Estimates, from a fitted model

For each compound: ML-estimated lattice parameter a [Å]; ML-estimated Debye temperature Θ_D [K]; ML-estimated bulk modulus [GPa]
Sc3Sb4Pt4 (I-42m) 7.0 273 123
La3TaCo8P8 (I4/mmm) 5.16 428 140
Pd0.2Ir0.8 (Fm-3m) 4.07 381 312
KGdSe2 (R-3m) 4.22 226 38.0
BaFeSF (P4/nmm) 4.14 286 60
BaGe2Pt2 (I4/mmm) 4.51 209 82
La4NS3I3 (P6_3mc) 9.4 189 41.9
Rb3SF (Pm-3m) 5.18 205 22.7
GdAg3Pd7 (R-3c) 6.08 248 145
GaSeF (P3m1) 4.14 258 44.6
TaNiC2 (Fm-3m) 3.57 499 263
Si3Ag3Sn2As6 (I-43m) 10.0 234 66
Mo0.84W0.16 (Im-3m) 3.29 437 273
FePtP6 (Im-3) 8.0 520 160
EuBr3 (P63/m) 7.8 152 25.2
PrTeBr (P4/nmm) 4.85 198 44.8
SrGaGeH (P3m1) 4.23 333 49.9
As2Te (P4/nmm) 4.01 222 44.7
Co3B2Ru (P6/mmm) 5.08 535 270
Li2Nb2Mg3O9 (R32) 5.48 587 118
Zn0.04Cd0.96S (P6_3mc) 4.13 219 61
La2Pd2Sn (P4/mbm) 8.0 207 72
Co1.9Re0.1FeGe (Fm-3m) 5.99 412 215
TbCo4Sn (F-43m) 6.4 306 134